According to ML-r2SCAN + spin-orbit coupling, BaMgMo₂O₈ (space group P-3m1) has a spin splitting ΔCB of 0.0 meV.
According to ML-r2SCAN + spin-orbit coupling, FrKO₃Ti (space group Pm) has a spin splitting ΔCB of 0.0 meV.
According to ML-r2SCAN + spin-orbit coupling, Ag₂AlF₇Mg (space group Imma) has a spin splitting ΔCB of 0.0 meV.
According to ML-r2SCAN + spin-orbit coupling, Ca₅OSe₄ (space group I4) has a spin splitting ΔCB of 0.0 meV.
At the ML-r2SCAN + spin-orbit coupling level, yttrium aluminum borate (space group R32) shows a spin splitting ΔCB of 2.3 meV.
According to ML-r2SCAN + spin-orbit coupling, H₄₀Hg₂₂N₄ (space group P-1) has a spin splitting ΔCB of 0.0 meV.
According to ML-r2SCAN + spin-orbit coupling, Dy₂F₄Te (space group R-3m) has a spin splitting ΔCB of 0.0 meV.
According to ML-r2SCAN + spin-orbit coupling, CaCu₄La₂O₄Se₄V (space group P-1) has a spin splitting ΔCB of 0.0 meV.